Estimates for ideal, clean interfaces

According to ML-estimated r²SCAN+rVV10, P63/mcm Nb5N6(10-12) on Fm-3m Au(110) has a work of separation of 1.89 J/m².

According to ML-estimated r²SCAN+rVV10, Sb(0001) on ZrO2(001) (tetragonal zirconia structure) (remark: this method failed a lab check: a work of adhesion's change between two substrates) has a work of separation of 0.35 J/m².

According to ML-estimated r²SCAN+rVV10, P6/mmm YSi2(11-20) on Cmc21 Cs2Se3(110) (remark: this method failed a lab check: work of separation) has a work of separation of 0.78 J/m².

According to ML-estimated r²SCAN+rVV10, Zr$_2$InN(0001) [P6$_3$/mmc] covered by La(0001) [P6$_3$/mmc] has a work of separation of 2.48 J/m².

According to ML-estimated r²SCAN+rVV10, Fm-3m Ca(111) on P-3m1 Mg3Sb2(10-11) (remark: this method failed a lab check: work of separation) has a work of separation of 1.08 J/m².

According to ML-estimated r²SCAN+rVV10, P63/mmc NbSe2(0001) on Cmcm TiSi2(010) has a work of separation of 1.89 J/m².

At the ML-estimated r²SCAN+rVV10 level, InSb(111)B [F$\bar{4}$3m] covered by ZrMo$_2$(111) [Fd$\bar{3}$m] (remark: this method failed a lab check: work of separation) shows a work of separation of 3.27 J/m².

At the ML-estimated r²SCAN+rVV10 level, LiB$_3$O$_5$(100) [Pna2$_1$] covered by ScB$_{12}$(110) [Fm$\bar{3}$m] (remark: this method failed a lab check: work of separation) shows a work of separation of 1.67 J/m².